Calculated results with some random noise added

{"compound": "monoclinic hafnium oxide", "space_group": "P21/c", "system": "titanium-for-hafnium substitution next to a scandium-for-hafnium substitution", "method": "approximate hybrid DFT (HSE06)", "remark": "the host may rearrange around Sc_Hf–Ti_Hf(+1)", "(+/2+) double donor level below the conduction band [eV]": 5.27}
{"compound": "beta-silicon nitride", "space_group": "P63/m", "system": "missing nitrogen atom next to a carbon-for-silicon substitution", "method": "approximate hybrid DFT (HSE06)", "remark": "C_Si–v_N can rearrange into a lower defect", "donor ionization energy (0/+) [eV]": 3.29}
{"compound": "α-alumina", "system": "missing oxygen atom next to a carbon-for-oxygen substitution", "method": "approximate hybrid DFT (HSE06)", "remark": "C_O–v_O(+5) can rearrange into a lower defect; C_O–v_O(+5) may not be converged; C_O–v_O(+4) may not be converged", "(4+/5+) transition level below the conduction band [eV]": 6.73}
{"compound": "monoclinic ZrO2", "space_group": "P21/c", "system": "Al on Zr's site next to Hf on Zr's site", "method": "approximate hybrid DFT (HSE06)", "remark": "the host may rearrange around Al_Zr–Hf_Zr(+1)", "donor ionization energy (0/+) [eV]": 4.74}
{"compound": "zinc-blende GaAs", "space_group": "F-43m", "system": "Sn on Ga's site next to interstitial H", "method": "approximate hybrid DFT (HSE06)", "(0/2+) transition level below the conduction band [eV]": 1}
{"compound": "ordered Hf0.5Zr0.5O2", "space_group": "Pc", "system": "nitrogen-for-oxygen substitution next to a carbon-for-oxygen substitution, ordered alloy structure", "method": "approximate hybrid DFT (HSE06)", "remark": "the host may rearrange around C_O–N_O(+7); C_O–N_O(+7) may not be converged; C_O–N_O(+5) may not be converged; a level of C_O–N_O may be missing", "(5+/7+) transition level below the conduction band [eV]": 4.84}
{"compound": "zircon-type hafnium silicate", "system": "missing hafnium atom next to a titanium-for-hafnium substitution", "method": "approximate hybrid DFT (HSE06)", "remark": "Ti_Hf–v_Hf(-4) may not be converged; Ti_Hf–v_Hf(-5) may not be converged", "(5-/4-) transition level below the conduction band [eV]": 1.85}
{"compound": "α-quartz silica", "space_group": "P3221", "system": "tin-for-silicon substitution next to a magnesium-for-silicon substitution", "method": "approximate hybrid DFT (HSE06)", "remark": "the host may rearrange around Mg_Si–Sn_Si(0)", "(-/0) acceptor level below the conduction band [eV]": 4.3}